Surrogate-model predictions

formula & functional & remark & W$_{sep}$ [J/m^2] \\
\hline
Pd$_{2}$Si(0001) on a BP(111)B substrate & surrogate r2SCAN+rVV10 & this method failed a lab check: work of separation & 2.6 \\
Ta(110) on monazite-type LaPO$_{4}$(001) & surrogate r2SCAN+rVV10 & this method failed a lab check: a work of adhesion's change between two substrates & 1.2 \\
Th$_{3}$P$_{4}$(110) on a Ba$_{2}$BiSbO$_{6}$(11$\bar{2}$0) substrate & surrogate r2SCAN+rVV10 & - & 1.9 \\
Cmcm NbB(111) on Pnma PbCl2(100) & surrogate r2SCAN+rVV10 & this method failed a lab check: work of separation & 1.2 \\